Surrogate-model predictions

formula & functional & remark & work of separation W_sep [J/m2] \\
\hline
hexagonal Ti5Si3(0001)/cubic ZnS(111)B interface & ML-estimated r2SCAN+rVV10 & this method failed a lab check: work of separation & 2.17 \\
tetragonal AgLaOS(001)/cubic KH(110) interface & ML-estimated r2SCAN+rVV10 & - & 1.27 \\
tetragonal MoSi2(110)/rhombohedral AgScO2(01-12) interface & ML-estimated r2SCAN+rVV10 & this method failed a lab check: work of separation & 1.48 \\
monoclinic MgWO4(010)/cubic Rb2O(100) interface & ML-estimated r2SCAN+rVV10 & - & 0.41 \\
cubic Fe(110)/rhombohedral CuAlO2(01-12) interface & ML-estimated r2SCAN+rVV10 & this method failed a lab check: work of separation & 1.57 \\
orthorhombic Al2TiO5(010)/cubic ZnAl2S4(110) interface & ML-estimated r2SCAN+rVV10 & - & 0.75 \\
orthorhombic GeF2(100)/tetragonal NdOBr(001) interface & ML-estimated r2SCAN+rVV10 & - & 0.2 \\
Ru(0001) deposited on WSi2(110) & ML-estimated r2SCAN+rVV10 & this method has passed no lab check, and failed one on pairs that react & 4.98 \\
tetragonal Co2B(101)/cubic AgCl(100) interface & ML-estimated r2SCAN+rVV10 & this method failed a lab check: work of separation & 1.58 \\
Fm-3m Pd(111) on I4/mcm W5Si3(101) & ML-estimated r2SCAN+rVV10 & - & 4.68 \\
TiO2(110) (P4_2/mnm)/cubic Ar(111) interface & ML-estimated r2SCAN+rVV10 & - & 0.17 \\
orthorhombic Cu3Sn(100)/orthorhombic ZrGe(010) interface & ML-estimated r2SCAN+rVV10 & - & 2.25 \\
tetragonal V3S(110)/tetragonal CoPt(100) interface & ML-estimated r2SCAN+rVV10 & - & 3.88 \\
tetragonal CuGaS2(110)/rhombohedral RbLuSe2(10-14) interface & ML-estimated r2SCAN+rVV10 & - & 0.49 \\
orthorhombic BiF3(101)/tetragonal K2PdCl4(100) interface & ML-estimated r2SCAN+rVV10 & - & 0.27 \\
hexagonal YCu5(10-10)/cubic HgF2(111) interface & ML-estimated r2SCAN+rVV10 & this method failed a lab check: work of separation & 4.76 \\
cubic Co2FeAl(100)/hexagonal Co(10-10) interface & ML-estimated r2SCAN+rVV10 & - & 4.37 \\
Os(0001) deposited on Sn-terminated CaSnO3(010) & ML-estimated r2SCAN+rVV10 & this method failed a lab check: a work of adhesion's change between two substrates & 2.17 \\
tetragonal SnO2(100)/SiO2(001) (P4_12_12) interface & ML-estimated r2SCAN+rVV10 & - & 1.98 \\
cubic Li2Te(111)/rhombohedral RbLuSe2(11-20) interface & ML-estimated r2SCAN+rVV10 & - & 0.46 \\
Ca(001) deposited on SrMoO4(001) & ML-estimated r2SCAN+rVV10 & this method failed a lab check: a work of adhesion's change between two substrates & 1.06 \\
monoclinic MoO2(010)/cubic Pd(111) interface & ML-estimated r2SCAN+rVV10 & - & 1.72 \\
I-42d ZnSiAs2(100) on Fd-3m C(100) & ML-estimated r2SCAN+rVV10 & - & 2.61 \\
cubic LaMg(100)/cubic LaH2(110) interface & ML-estimated r2SCAN+rVV10 & - & 1.4 \\
cubic NbRh3(111)/orthorhombic LaGaO3(110) interface & ML-estimated r2SCAN+rVV10 & this method failed a lab check: work of separation & 1.94 \\
Pnma NiSi(011) on P4/mmm TiAl(001) & ML-estimated r2SCAN+rVV10 & - & 4.46 \\
cubic LaPt2(110)/cubic C(110) interface & ML-estimated r2SCAN+rVV10 & this method failed a lab check: work of separation & 3.44 \\
hexagonal ZrB2(10-11)/tetragonal MgSb2O6(001) interface & ML-estimated r2SCAN+rVV10 & this method failed a lab check: work of separation & 4.51 \\
hexagonal Os(10-11)/hexagonal AgCoO2(0001) interface & ML-estimated r2SCAN+rVV10 & this method failed a lab check: work of separation & 3.17 \\
tetragonal Zr2Ni(110)/cubic ScPdSb(100) interface & ML-estimated r2SCAN+rVV10 & this method failed a lab check: work of separation & 2.41 \\
tetragonal CrO2(100)/orthorhombic Ba2ZnBi2(110) interface & ML-estimated r2SCAN+rVV10 & this method failed a lab check: work of separation & 1.31 \\
SnSe(111) (Cmcm)/rhombohedral Tl2O(0001) interface & ML-estimated r2SCAN+rVV10 & - & 0.38 \\